Estimates for ideal, clean interfaces

With ML-r2SCAN+rVV10, we obtain for Cmmm Ta5B6(010) on Cmcm BaPd(010) an ideal work of separation of 1.9 J/m2.

With ML-r2SCAN+rVV10, we obtain for cubic AuZn (110) on top of trigonal CaCd2As2 (0001) (remark: this method failed a lab check: work of separation) an ideal work of separation of 1.1 J/m2.